{"formula": "Ag₃AsCr₂Sc₃", "sg": "P6̄2m", "xc": "ML-r2SCAN meta-GGA", "unscreened plasma frequency [eV]": 2.56}
{"formula": "Au₁₃Ge₃InLa₆Sb₉", "sg": "P4̄m2", "xc": "ML-r2SCAN meta-GGA", "unscreened plasma frequency [eV]": 3.16}
{"formula": "MgPd₈Si₄Y", "sg": "P4/m", "case": "(210) face", "xc": "ML-r2SCAN meta-GGA", "vacuum work function [eV]": 4.41}
{"formula": "Os (101̄0)/single-layer PtS₂ junction", "xc": "ML-r²SCAN+rVV10 with HSE06 band edges", "remark": "this method failed a lab check", "Schottky barrier height for electrons [eV]": 1.52}
{"formula": "ZrW2O8", "sg": "C2/c", "case": "W on Zr's site", "xc": "ML-HSE06 hybrid DFT", "remark": "further charges may be stable", "(+/0) defect level above the top of the valence band [eV]": 3.53}
{"formula": "Pd", "sg": "P63/mmc", "case": "dilute V solute", "xc": "ML-r2SCAN meta-GGA", "enthalpy of solution from the pure element [eV]": -1.52}
{"formula": "ScTa3N6", "sg": "Ibca", "xc": "ML-r²SCAN+rVV10", "orientation-averaged linear expansion coefficient α(300 K) [ppm/°C]": 6.7}
{"formula": "InP/Al₀.₆₂₅Ga₀.₃₇₅As₀.₅Sb₀.₅ interface on InP(001)", "xc": "ML-HSE06+SOC", "remark": "this method failed a lab check", "band offset CBM(Al₀.₆₂₅Ga₀.₃₇₅As₀.₅Sb₀.₅) − CBM(InP) [eV]": 0.74}